Na2ThTe3 (P21/m), (001) slab; ML-r2SCAN+rVV10; ionization potential 4.21 eV
non-crystalline Sn0.42Te0.14S0.44; ML-r2SCAN+rVV10 (remark: a learned potential made the glass); Young's modulus of elasticity 25.6 GPa
RbZn2(BO3)Br2 (R32), at T = 300 K; ML-r2SCAN; isotopically pure lattice thermal conductivity 0.88 W m-1 K-1
Fe2Ni14PdRh3 (P6/mmm); ML-r2SCAN; electron-phonon resistivity at 300 K 6.9 μΩ·cm
NaHf5ZrN7 (C2), (001) slab; ML-r2SCAN; specific surface energy 1.32 J/m2
1L WSi2N4/Pt (110); ML-r2SCAN+rVV10 with HSE06 band edges (remark: this method failed a lab check); n-SBH 1.07 eV
Fd-3m Si(110) on P-43m Cu3NbS4(110); ML-r2SCAN+rVV10 (remark: this method failed a lab check); work per unit area to separate the interface into two free surfaces 1.33 J/m2
InTaO4 (11-1) (P2/c) covered by BiOI (001) (P4/nmm); ML-r2SCAN+rVV10 with HSE06 band edges; VBM of BiOI relative to InTaO4 0.93 eV